Machine-learning estimates, not calculations

m-HfO₂, (P_Hf–Cᵢ) defect complex by ML-estimated HSE → pair binding energy (n-type limit, E_F = E_c, positive = bound) 0.26 eV
HfO₄Zr (Pc), (N_O–Sc_Zr) defect complex, ordered alloy by ML-predicted HSE → pair binding energy (N_O′ + Sc_Zr′ ⇌ (N_O–Sc_Zr)′′, positive = bound) -0.33 eV
anatase (O₂Ti), (Li_Ti–S_O) defect complex by surrogate HSE → pair binding energy (E_F = E_v + E_g/2, positive = bound) 3.38 eV
zinc blende AsGa, (C_Ga–Nb_Ga) defect complex by ML-HSE → pair binding energy (C_Ga• + Nb_Ga• ⇌ (C_Ga–Nb_Ga)••, positive = bound) -0.04 eV
h-BN (P63/mmc), C on N's site next to Si on B's site by ML-estimated HSE → pair binding energy (neutral defects, positive = bound) 2.96 eV
HfO₄Si (I4₁/amd), (Mg_Hf–Nb_Hf) defect complex by ML-predicted HSE → pair binding energy (neutral defects, positive = bound) 3.25 eV
alpha-Al₂O₃, (Ba_Al–Naᵢ) defect complex by ML-predicted HSE → pair binding energy (Ba_Al′ + Naᵢ• ⇌ (Ba_Al–Naᵢ)×, positive = bound) 0.73 eV
2H-MoS2 (P63/mmc), Mg on Mo's site next to interstitial Cu by estimated HSE → pair binding energy (Mg_Mo′ + Cuᵢ• ⇌ (Mg_Mo–Cuᵢ)×, positive = bound) 0.96 eV
alpha-quartz O₂Si (P3₂21), (C_O–Oᵢ) defect complex by ML-predicted HSE → pair binding energy (C_O× + Oᵢ× ⇌ (C_O–Oᵢ)×, positive = bound) 4.55 eV
zinc blende GeSi (F4̄3m), (Pd_Ge–Naᵢ) defect complex, ordered alloy by ML-estimated HSE → pair binding energy (n-type limit, E_F = E_c, positive = bound) 0.88 eV
monoclinic ZrO2 (P21/c), As on O's site next to interstitial Cu by ML-estimated HSE → pair binding energy (E_F = E_v + E_g/2, positive = bound) 0.97 eV
zinc-blende AlAs (F-43m), Te on As's site next to interstitial K by ML-predicted HSE → pair binding energy (Te_As• + Kᵢ• + 2 e⁻ ⇌ (Te_As–Kᵢ)×, positive = bound) -0.11 eV